- tetragonal Rb4Mg5Zn16Se21Cl4 (I-4m2, tetragonal): ML-hybrid DFT (HSE06) predicted band gap 2.63 eV
- triclinic Li2V4MoRuO8 (P-1, triclinic): ML-hybrid DFT (HSE06) predicted band gap 1.26 eV
- orthorhombic SbSr2NbO5 (Immm, orthorhombic): ML-hybrid DFT (HSE06) predicted band gap 0.00 eV
- orthorhombic MnF3 (manganese fluoride) (Pmn21, orthorhombic): ML-HSE06+D3 predicted band gap 2.28 eV
- trigonal PdIrSbO6 (P-31c, trigonal): ML-hybrid DFT (HSE06) predicted band gap 0.18 eV
- orthorhombic Gd2(SF2)FCl (Cmmm, orthorhombic): ML-hybrid DFT (HSE06) predicted band gap 3.98 eV
- monoclinic Ca9CdO10 (calcium cadmium oxide) (C2/m, monoclinic): ML-hybrid DFT (HSE06) predicted band gap 4.90 eV
- cubic AgMg26Se26Cl (F-43m, cubic): ML-HSEsol predicted band gap 2.91 eV
- orthorhombic Li4In4Se4S3O (I212121, orthorhombic): an ML model of an optimally tuned hybrid with spin-orbit coupling predicted band gap 2.98 eV
- AgAs8O12(AsF6) (Pmmm): ML-hybrid DFT (HSE06) predicted band gap 4.21 eV
- Cs4HoPt4RhO8 (Cm): ML-hybrid DFT (HSE06) (remark: 4f levels left out) predicted band gap 1.75 eV
- Sn6TeSe2Hg3 (C2/m): ML-hybrid DFT (HSE06) predicted band gap 0.00 eV
- triclinic SnSbF7 (P-1, triclinic): ML-hybrid DFT (HSE06) predicted band gap 4.86 eV
- Pd2IrPo2 (Ibam): ML-hybrid DFT (HSE06) predicted band gap 0.00 eV
- monoclinic Na3Sc2CoO6 (sodium scandium cobalt oxide) (C2/m, monoclinic): ML-hybrid DFT (HSE06) predicted band gap 4.37 eV
- MnCu2SnMo2S7 (Fm-3): ML-hybrid DFT (HSE06) predicted band gap 0.62 eV
- cubic Sr4Ga6TeO16 (I-43m, cubic): ML-DD-RSH-CAM with spin-orbit coupling predicted band gap 6.70 eV
- orthorhombic AgZn2AlTe4 (silver zinc aluminum telluride) (P2221, orthorhombic): ML-hybrid DFT (HSE06) predicted band gap 2.07 eV
- monoclinic Rb7Mn2I11 (rubidium manganese iodide) (Pc, monoclinic): ML-hybrid DFT (HSE06) predicted band gap 4.33 eV
- monoclinic Pb3In(PO4)3 (Cc, monoclinic): ML-hybrid DFT (HSE06) predicted band gap 5.14 eV
- tetragonal intermetallic Hf6Zr3UAl3 (P4mm, tetragonal): ML-hybrid DFT (HSE06) predicted band gap 0.00 eV
- orthorhombic intermetallic TiPt2Mn (Ama2, orthorhombic): ML-hybrid DFT (HSE06) predicted band gap 0.00 eV
- monoclinic LaCuSe2 (lanthanum copper selenide) (P21/c, monoclinic): ML-hybrid DFT (HSE06) predicted band gap 1.75 eV
- triclinic intermetallic Cu4Pt7 (P-1, triclinic): ML-hybrid DFT (HSE06) predicted band gap 0.00 eV
- rhombohedral GdBiTe3 (gadolinium bismuth telluride) (R-3m, rhombohedral): ML-hybrid DFT (HSE06) predicted band gap 1.41 eV
- orthorhombic MgWS4 (magnesium tungsten sulfide) (Pbcn, orthorhombic): ML-hybrid DFT (HSE06) predicted band gap 1.83 eV
- triclinic ScNpO4(OH)2 (P-1, triclinic): ML-hybrid DFT (HSE06) predicted band gap 2.94 eV
- K3TiO4 (Pnma): ML-hybrid DFT (HSE06) predicted band gap 3.59 eV
- trigonal KFeO3 (potassium iron oxide) (P3m1, trigonal): ML-hybrid DFT (HSE06) predicted band gap 2.08 eV
- hexagonal Ga10I4Br6Cl5 (P63/mmc, hexagonal): ML-hybrid DFT (HSE06) predicted band gap 2.78 eV
- Ag2SiSe2S (Cmc21): ML-hybrid DFT (HSE06) predicted band gap 1.85 eV
- monoclinic MnZn2Ge2Se5 (Pm, monoclinic): ML-DD-r2SCANH with spin-orbit coupling predicted band gap 1.74 eV